These notes report only estimates from a machine-learned model of what the named methods would give, not calculations or measurements. Some random noise has been added.

The ML-HSE06 hybrid DFT prediction for the binding energy of the complex (neutral defects, > 0 is attractive) of the (Cuᵢ–Nᵢ) defect complex in CuAu-I ordered InGaAs₂ (P4̄m2, ordered alloy) is 1.40 eV.
For N-site Cl paired with O at an interstitial site in wurtzite aluminum nitride (P6_3mc, #186), the pairing energy (neutral defects, isolated defects minus complex) at the ML-HSE06 hybrid DFT level of theory is 3.7 eV.
ML-HSE06 hybrid DFT puts the pair binding energy for neutral defects (positive means attraction) for a substitutional P impurity at the Zn site neighboring a substitutional Ru impurity at the Zn site in OZn at 1.0 eV.
ML-HSE06 hybrid DFT binding energy (positive if they attract) (between neutral defects) for a complex of a phosphorus-on-oxygen substitution and a scandium-on-aluminum substitution in theta-Al2O3: -0.2 eV.
The entry for Bi on Si's site next to interstitial Pt in beta-Si3N4 (P63/m) records the ML-HSE06 hybrid DFT binding energy (positive if they attract) (between neutral defects) as 1.5 eV.
In the case of a tellurium-on-oxygen substitution paired with the manganese interstitial (Te_O–Mnᵢ) in rock-salt MgO, the binding energy (neutral defects, isolated defects minus complex) from ML-HSE06 hybrid DFT is 1.25 eV.
The short answer is that the ML-HSE06 hybrid DFT pair binding energy for neutral defects (> 0 is attractive) for the vacancy–arsenic complex (V(N)–As(O)) in disilicon dinitride oxide (Si2N2O) (Cmc21) is 2.3 eV.
Evaluating the Eb for neutral pair from neutral constituents (energy released on pairing) for a vacancy of Ge next to interstitial Ag in rutile GeO2 (P42/mnm) with ML-HSE06 hybrid DFT gives 9.8 eV.
Q: What is the ML-HSE06 hybrid DFT binding energy (positive if they attract) (between neutral defects) for the complex formed by a native oxygen interstitial and antimony at the oxygen position (O_i–Sb_O) in Si2N2O (Cmc21)? A: 1.9 eV.
Based on ML-HSE06 hybrid DFT, the binding energy (positive if they attract) (between neutral defects) for interstitial Al next to interstitial Mo in cubic BAs (F-43m) is estimated at 0.8 eV.
The binding energy (positive if they attract) (between neutral defects) for F on Se's site next to P on W's site in 2H-WSe2 (P63/mmc), according to ML-HSE06 hybrid DFT, is about 2.0 eV.
Going by ML-HSE06 hybrid DFT, the binding energy (positive if they attract) (between neutral defects) for a Zr–Cr defect pair (Zr(i)–Cr(Ga)) in zinc-blende GaSb should be about 1.4 eV.
Q: What is the ML-HSE06 hybrid DFT binding energy of the complex for neutral pair from neutral constituents (positive if bound) for Cr on Si's site next to interstitial Pd in beta-Si3N4 (P63/m)? A: 4.07 eV.
The E_bind (neutral defects, positive means attraction) for Mo incorporated on the Ca sublattice next to the Ti interstitial (Mo_Ca–Ti_i) in cubic calcium fluoride (CaF2) (Fm-3m, cubic), according to ML-HSE06 hybrid DFT, is about 2.93 eV.
For the (Cu_Zr–C_O) defect complex in monoclinic ZrO2, the binding energy Eb (neutral pair from neutral constituents, isolated defects minus complex) at the ML-HSE06 hybrid DFT level of theory is 3.5 eV.
